Surrogate-model predictions

| compound | space group | case | functional | remark | (-2/-3) level measured from the valence band maximum [eV] |
|---|---|---|---|---|---|
| α-Al2O3 | R-3c | Sc in place of one Al atom beside O on the Al site | estimated HSE06 | shallow levels aren't counted | 5.29 |